Estimates for ideal, clean interfaces

When rhombohedral Sb<sub>2</sub>Te<sub>3</sub>(0001) on a cubic GaP(111)B substrate is calculated with estimated r2SCAN+rVV10, the separation work is 0.4 J/m^2.